Estimates, from a fitted model

# ML-estimated formation enthalpy [eV per atom]; ML-estimated bulk modulus [GPa]
Cs3Cu11Te16 [No. 74] -0.32 31.7
Cr0.05Pd5Ga2.95O12 -1.2 187
CuMn -0.02 99
Sr4Si2RuO10 -3.0 98
HfAl2.2Zn0.8 -0.43 110
Pr2Te3O7Se2 -1.9 53
MoSAs6 -0.22 81
GeI [No. 138] -0.20 17.2
Sr3In4O9 -2.4 122
CsGaBr4 -1.5 10.2
CeOF -4.1 116
Ca2Tm4ZnMoO12 -3.3 145
MnTeO5 -1.4 127
LaMg11 [I41/amd] -0.06 37.2
(NF4)2PtCl6 -0.60 10.2
NdN4 -0.34 73
P13O34 -2.2 36.7
ErSbO4 -2.7 165
Ge0.45Pb0.55Se -0.42 39.5
Ca2.75Ba0.25WO6 -3.0 123
CaMg0.75Ba0.25AsO4F -2.8 85
LiP2 -0.48 37.4
WCl -0.44 36.5
CeSiSe4 -1.3 42.7
BaTa2F12 -3.6 24.7
Ge3C2 0.19 159
NbBr -0.70 38.5
TbS3 -1.6 57
Rb6Tl4Te6Sn -0.75 15.1
NiSiO3 -2.4 141
Gd2Ta2O7 -3.4 178
Rb3Ta3Si2O13 [P-62m] -2.9 117